Rough figures, taken from calculations and perturbed at random

| Formula | Symmetry | Case | Method | Remark | Result |
|---|---|---|---|---|---|
| bixbyite indium sesquioxide | Ia3̄ | zirconium-carbon pair (Zr_{In}–C_{O}) | approximate HSE06 hybrid DFT | C_O–Zr_In(+7) may not be converged; C_O(+6) may not be converged | complex binding energy (C_{O}⁶⁺ + Zr_{In}¹⁺ -> (C_{O}-Zr_{In})⁷⁺, energy released on pairing) -1.94 eV |
| baddeleyite-type hafnium dioxide | - | nitrogen-magnesium pair (N_{O}–Mg_{Hf}) | approximate HSE06 hybrid DFT | - | (2+/1+) CTL below the CBM 3.79 eV |
| gallium monoarsenide | - | vacancy-oxygen pair (V_{Ga}–O_{As}) | approximate HSE06 hybrid DFT | v_Ga can rearrange into a lower defect | complex binding energy (O_{As}¹⁺ + V_{Ga}²⁻ -> (O_{As}-V_{Ga})¹⁻, energy released on pairing) 1.67 eV |
| magnesium monoxide | - | scandium-boron pair (Sc_{Mg}–B_{Mg}) | approximate HSE06 hybrid DFT | - | (0/1-) CTL above the VBM 6.16 eV |
| monoclinic gallia | - | vacancy-indium pair (V_{Ga}–In_{Ga}) | approximate HSE06 hybrid DFT | In_Ga–v_Ga can rearrange into a lower defect | (1-/2-) CTL above the VBM 2.16 eV |
| hexagonal lanthanum(III) oxide | P3̄m1 | strontium-nitrogen pair (Sr_{La}–N_{O}) | approximate HSE06 hybrid DFT | - | complex binding energy (N_{O}¹⁻ + Sr_{La}¹⁻ -> (N_{O}-Sr_{La})²⁻, energy released on pairing) -0.57 eV |
| Al2O3 | C2/m | Pt migration by the interstitial mechanism, θ-phase, charge 0 | approximate r2SCAN meta-GGA | - | migration energy (E_m) parallel to [0 1 0] 1.06 eV |
| aluminium arsenide | - | vacancy-tellurium pair (V_{Al}–Te_{As}) | approximate HSE06 hybrid DFT | - | (0/1-) CTL above the VBM 0.67 eV |
| α-quartz SiO2 | P3221 | Ga on Si's site next to Mg on Si's site | approximate HSE06 hybrid DFT | the host may rearrange around Mg_Si(0) | complex binding energy (Ga_{Si}⁰ + Mg_{Si}⁰ -> (Ga_{Si}-Mg_{Si})⁰, energy released on pairing) 2 eV |
| wurtzite AlN | P63mc | Hf on Al's site next to Hf on Al's site | approximate HSE06 hybrid DFT | - | complex binding energy (Hf_{Al}⁰ + Hf_{Al}¹⁺ -> (Hf_{Al}-Hf_{Al})¹⁺, energy released on pairing) 0.96 eV |
| elemental silicon | - | germanium-bismuth pair (Ge_{Si}–Bi_{Si}) | approximate HSE06 hybrid DFT | - | complex binding energy (neutral defects, energy released on pairing) -0.14 eV |
| rutile tin(IV) oxide | - | migration of the Mg_{Sn}–V_{Sn} pair, charge state -6 | approximate r2SCAN meta-GGA | r2SCAN's barrier changed by -0.51 eV from the smaller supercell to the larger, so it may not be converged in the cell's size; The guest and the vacancy have formal charges of one sign, so they may repel, and be kept together only by the definition; In r2SCAN a form with the empty site further from the guest, or the host further rearranged, lies up to 1.0 eV below the lowest compact form; In r2SCAN, at the lowest form, a mostly filled level lies 0.35 eV above the host's conduction edge, so with that method's gap the defect may not hold this charge there | migration barrier in all three dimensions 2.18 eV |
| monoclinic hafnium zirconate | Pc | substitutional aluminum on the zirconium site (Al_{Zr}), ordered alloy | approximate HSE06 hybrid DFT | the host may rearrange around Al_Zr(+1) | (1+/0) CTL below the CBM 4.76 eV |
| anatase titanium(IV) oxide | - | Siᵢ migration, charge state +4 | approximate r2SCAN meta-GGA | - | migration barrier in all three dimensions 1.73 eV |
| InGaZnO4 | P2/m | Ga on Zn's site next to W on In's site, an ordered alloy | approximate HSE06 hybrid DFT | - | complex binding energy (Ga_{Zn}¹⁺ + W_{In}¹⁺ -> (Ga_{Zn}-W_{In})²⁺, energy released on pairing) -0.49 eV |
| gallium mononitride | - | magnesium-beryllium pair (Mg_{Ga}–Be_{Ga}) | approximate HSE06 hybrid DFT | - | complex binding energy (Fermi level at the conduction band minimum, energy released on pairing) -0.49 eV |
| cuprite dicopper oxide | - | sodium-magnesium pair (Na_{Cu}–Mg_{Cu}) | approximate HSE06 hybrid DFT | - | complex binding energy (Mg_{Cu}¹⁺ + Na_{Cu}⁰ -> (Mg_{Cu}-Na_{Cu})¹⁺, energy released on pairing) 0.57 eV |
| m-zirconium oxide | - | hafnium-carbon pair (Hf_{Zr}–C_{O}) | approximate HSE06 hybrid DFT | - | (3+/1+) CTL above the VBM 2.89 eV |
| cubic Y2O3 | Ia-3 | vacancy of Y next to interstitial H | approximate HSE06 hybrid DFT | - | (2-/4-) CTL above the VBM 4.68 eV |
| Cu | Fm-3m | O migration by the interstitial mechanism, fcc | approximate r2SCAN meta-GGA | - | migration barrier in all three dimensions 0.12 eV |
| WS2 | P63/mmc | Si migration by the interstitial mechanism, bulk 2H, charge 0 | approximate HSE06 hybrid DFT | - | migration barrier in the (0 0 1) plane 0.79 eV |
| orthorhombic disilicon dinitride oxide | - | Snᵢ migration, charge state 0 | approximate HSE06 hybrid DFT | - | migration energy (E_m) parallel to [0 0 1] 1.07 eV |
| rhombohedral lanthanum aluminum oxide | - | Fᵢ migration, charge state +1 | approximate HSE06 hybrid DFT | r2SCAN's barrier changed by +0.34 eV from the smaller supercell to the larger, so it may not be converged in the cell's size; At the highest saddle the closed shell isn't the lowest electronic state | migration barrier in the (0 0 1) plane 2.5 eV |
| h-boron nitride | - | vacancy-beryllium pair (V_{B}–Be_{B}) | approximate HSE06 hybrid DFT | Be_B–v_B(-3) may not be converged; Be_B–v_B(-4) may not be converged; Be_B–v_B can rearrange into a lower defect | (3-/4-) CTL above the VBM 5.45 eV |